Hf₂MgLi₂N₄ (space group P6₃/mmc)
functional: ML-r²SCAN
electron effective mass: 0.59 m_e